Surrogate-model predictions

crystal, space group, case, functional, remark, result
zircon (ZrSiO4), -, defect pair of gallium at the silicon position and aluminum at the zirconium position (Ga_Si–Al_Zr), ML-predicted HSE06 hybrid DFT, shallow levels aren't counted, (+/0) level relative to the valence band maximum 0.26 eV
rutile GeO2, -, defect pair of the sodium interstitial and silicon at the germanium position (Na_i–Si_Ge), ML-predicted HSE06 hybrid DFT, -, complex binding energy for Fermi energy at the conduction band edge (positive if bound) 0.09 eV
alpha-SnO, "P4/nmm, no. 129", defect pair of lutetium at the tin position and lanthanum at the tin position (Lu_Sn–La_Sn), surrogate HSE06 hybrid DFT, -, complex binding energy for La_Sn⁻ + Lu_Sn⁻ → (La_Sn-Lu_Sn)²⁻ (positive if bound) -0.13 eV
CuAu-I ordered InGaAs2, -, "defect pair of a gallium vacancy and chlorine at the arsenic position (V_Ga–Cl_As), ordered alloy phase", surrogate HSE06 hybrid DFT, shallow levels aren't counted, (0/−) level relative to the valence band maximum 0.14 eV
m-HfO2, -, defect pair of the lithium interstitial and cadmium at the hafnium position (Li_i–Cd_Hf), ML-predicted HSE06 hybrid DFT, -, complex binding energy for Cd_Hf²⁻ + Li_i⁺ → (Cd_Hf-Li_i)⁻ (positive if bound) 1.03 eV
diamond-cubic Ge, Fd-3m, S on Ge's site next to interstitial K, ML-HSE06 hybrid DFT, -, complex binding energy for neutral pair from neutral constituents (positive if bound) 0.7 eV
3C-SiC, "F-43m, no. 216", "V_C-mediated Sr_C diffusion, +2 charge state", ML-predicted HSE06 hybrid DFT, -, migration barrier 5.36 eV
β-Ga2O3, "C2/m, no. 12", "palladium interstitial migration, +1 charge state", estimated r2SCAN meta-GGA, -, migration barrier 0.29 eV